{"formula": "La2GeTe4", "sg": "C2/m", "xc": "ML-DFT-HSE06", "predicted band-gap energy [eV]": 1.4}